Machine-learning estimates, not calculations

With estimated HSE06, we obtain for the Mg_Ge-Mn_i pair in zinc-blende SiGe (an ordered alloy) (remark: shallow levels aren't counted) a thermodynamic +1/0 level above the valence band of 0.07 eV.
Calculations on the C_i defect in the first coordination shell of substitutional Se on the O site in alpha-quartz SiO2 (P3221) with surrogate HSE06 (remark: shallow levels aren't counted) yield a location of ε(0/-1) above the valence band edge of 5.62 eV.
Calculations on the Ga_N-V_B pair in cubic BN with ML-estimated HSE06 (remark: shallow levels aren't counted) yield a ε(0/-1) above the valence band maximum of 2.9 eV.
With ML-estimated HSE06, we obtain for the first-neighbour pair formed by the F_O substitutional defect and B at a site normally held by Sc in bixbyite Sc2O3 a binding energy evaluated at the conduction band's bottom of 1.01 eV.
With surrogate HSE06, we obtain for chromium migration by the interstitial mechanism in ZrO2 (P42/nmc) (tetragonal, charge +3) a diffusion barrier of 2.4 eV.
With estimated HSE06, we obtain for a complex of I on the O sublattice and N at an interstitial site at nearest-neighbour separation in β-Ga2O3 (C2/m) a binding energy for all-neutral constituents of 1.81 eV.
Calculations on scandium hopping via vacancies in SiC (P63mc) (4H, on C's site, paired with a vacancy of C, charge +1) with surrogate r2SCAN yield a migration barrier of 5.44 eV.
Calculations on the nearest-neighbour pair of the Fe_La substitutional defect and C on the O sublattice in hexagonal La2O3 (P-3m1) with estimated HSE06 yield an energy released by the reaction C_O(+4) + Fe_La(-1) → C_O–Fe_La(+3) of 2.68 eV.
Calculations on interstitial Be next to interstitial F in monoclinic HfO2 (P21/c) with estimated HSE06 yield a pair binding energy for a Fermi level at the host's own trapped hole's level of -0.12 eV.
With ML-HSE06, we obtain for the N_i defect next to F occupying one O site in anatase TiO2 (I41/amd) a binding energy (attraction positive) for F_O(+1) + N_i(+5) → F_O–N_i(+6) of -0.69 eV.
With ML-predicted HSE06, we obtain for substitutional B on the Ga sublattice paired with an extra, interstitial Ni atom in wurtzite GaN (P63mc) (remark: shallow levels aren't counted) a thermodynamic charge transition level (+2/+1) from the valence band of 1.06 eV.
With ML-predicted HSE06, we obtain for substitutional La on the Mg site directly beside a vacancy left by a missing O atom in MgO (Fm-3m) (remark: shallow levels aren't counted) a +3/+2 level, VBM-referenced of 1.95 eV.
With ML-predicted HSE06, we obtain for Al on the Mo sublattice next to Ti substituting for Mo in bulk 2H-MoS2 (remark: shallow levels aren't counted) a -1/-2 level, VBM-referenced of 0.42 eV.
With ML-HSE06, we obtain for Hf_i carrying total charge +4 in InGaAs2 (ordered zinc-blende) a diffusion barrier of 1.68 eV.
With ML-HSE06, we obtain for one Cl atom in an interstitial position directly beside Au on the Si sublattice in silicon a binding energy of the complex formed via Au_Si(0) + Cl_i(+1) → Au_Si–Cl_i(+1) of 0.85 eV.
Calculations on S on As's site next to Ta on Ga's site in zinc-blende GaAs (F-43m) with ML-HSE06 (remark: shallow levels aren't counted) yield a ε(+1/0) referenced to the valence band edge of 1.35 eV.